This document contains no calculations or measurements, only machine-learned estimates of what each named method would give. Some random noise has been added.

Within the ML-predicted HSE06 approximation, the binding energy (cost of moving the two defects far apart, all species neutral) for a defect pair in CeO2 (Fm-3m) with Y occupying one Ce site next to the Cl-on-O substitution takes the value 1.65 eV.
If ML-predicted HSE06 is used for the nearest-neighbour configuration of C occupying one O site and Se on the O sublattice in La2O3 (P-3m1) (remark: all defects neutral), the resulting binding energy is about 0.6 eV.
The ML-predicted HSE06 number for the binding energy (neutral pair relative to its separate neutral parts, positive if bound) of one Zr atom in place of a host Ga atom as a nearest neighbour of a single F interstitial in β-Ga2O3 is 4.8 eV.
ML-predicted HSE06 predicts the neutral-pair binding energy (positive when the pair is more stable than its separate neutral parts) for interstitial Zn and Al substituting for Ge side by side in quartz-type GeO2 to be 5.73 eV.
ML-predicted HSE06 association energy (energy released on pairing, with all species neutral) for the nearest-neighbour pair of Ni on the Ga sublattice and the V_P defect in zinc-blende GaP: 1.0 eV.
As for an adsorbed Ni atom as a nearest neighbour of an extra O atom on the monolayer in monolayer WS2, the binding energy (separated minus paired, all defects neutral) with ML-predicted HSE06 comes out at 1.6 eV.
For reference, the ML-predicted HSE06 binding energy (drop in energy from two distant neutral defects to one neutral pair) for a complex of Mg on the Y sublattice and substitutional N on the O site at nearest-neighbour separation in bixbyite Y2O3 is 0.3 eV.
The binding energy (separated minus paired, all defects neutral) for the H-on-O substitution with a single Sb atom replacing Ti as its nearest neighbour in TiO2 (I41/amd), according to ML-predicted HSE06, is 1.78 eV.
When the first-neighbour pair formed by an extra Fe atom between lattice sites and a single W atom replacing Zn in zinc-blende ZnS is treated with ML-predicted HSE06, the pairing energy (isolated neutral defects minus neutral pair, positive if bound) is 2.95 eV.
Next is a single Sn atom replacing B next to Br occupying one N site in bulk hexagonal BN, where ML-predicted HSE06 puts the pair stabilization energy (energy saved by combining two neutral defects into a neutral complex) at 4.73 eV.
